Estimates from a network trained on simulations for known or invented materials (not simulated directly).

PbRh₂Se₄O₁₂ in P1, #1 / ML-r2SCAN+U / electron effective mass 1.85 m_e
CaZnWO₄ (calcium zinc tungsten oxide) in R3m, #160 / ML-r²SCAN / electron effective mass 1.26 m_e